Machine-learning estimates, not calculations

When ZrIr3(110) (Pm-3m)/Ti3AlN(110) (Pm-3m) is calculated with surrogate r2SCAN+rVV10, the work of separation per unit area is 7.23 J/m².